Neural-network predictions:

amorphous SiO2/HfO2 with an oxide layer of 75% Ga and 25% Ce by ML-r2SCAN (remark: a learned potential made the glass; this method failed a lab check; the HfO2 is largely crystalline) -> V_th shift -0.109 V
Ga3PO7(11-20) on a ZnCN2(100) substrate by ML-r²SCAN+rVV10 with HSE06 band edges -> valence band lineup (Ga3PO7 measured from ZnCN2) -1.34 eV
amorphous ZrO2 with a largely disordered Mn overlayer, with 4.5 O/nm² at the interface by ML-r2SCAN (remark: a learned potential made the glass) -> rigid work of separation 3.01 J m-2
W2S (P4/nmm) by ML-r²SCAN+D4 -> shear modulus of elasticity 65 GPa
Ca2V2O7(100) on a TlCl(110) substrate by ML-r²SCAN+rVV10 with HSE06 band edges -> valence band lineup (Ca2V2O7 measured from TlCl) -2.10 eV
amorphous ZrZnO3 on InGaAs2 by ML-r²SCAN with hybrid band edges (remark: a learned potential made the glass; this method failed a lab check) -> conduction band lineup (ZrZnO3 measured from InGaAs2) 1.99 eV
MgCd2Se3 (P21) by ML-r²SCAN+rVV10 (remark: without LO-TO splitting) -> highest phonon wavenumber at q = 0 (without LO–TO splitting) 293 1/cm
La2SnN (P63/mmc) by ML-r2SCAN -> estimated band-gap energy 0.00 eV
non-crystalline (TiO2)0.89(Ta2O5)0.047(SiO2)0.063 by ML-r²SCAN+rVV10 (remark: a learned potential made the glass) -> modulus of elasticity 115 GPa
amorphous In0.7Ti0.3O1N0.43 on AlGaAs2 by ML-r²SCAN with hybrid band edges (remark: a learned potential made the glass; this method failed a lab check) -> conduction band lineup (In0.7Ti0.3O1N0.43 measured from AlGaAs2) -1.12 eV
Ca3AlAs3 (Pnma), antisite Ca on the Al sublattice (Ca_Al) by ML-HSE06 (remark: further charges may be stable) -> transition level ε(0/-1) measured from the VBM 0.04 eV
Cu (111) by an ML model of the study of adsorption in HSE06 (starting from r²SCAN+rVV10's structures) -> hydrogen adsorption energy calculated with the HSE06 hybrid functional -0.23 eV